## K(110)/BaWO<sub>4</sub>(001) (scheelite type) interface
ML-r2SCAN+rVV10 with HSE06 band edges results
electron barrier: 0.62 eV

## Pb(111)/NaTaO<sub>3</sub>(001) (orthorhombic perovskite type) interface
ML-r2SCAN+rVV10 with HSE06 band edges results
electron barrier: 0.13 eV

## Ag(111) on BaWO4(001) (scheelite structure)
ML-r2SCAN+rVV10 with HSE06 band edges results
electron barrier: 2.16 eV

## Fe(110)/C(111) (diamond structure) interface
ML-r2SCAN+rVV10 with HSE06 band edges results
electron barrier: 3.90 eV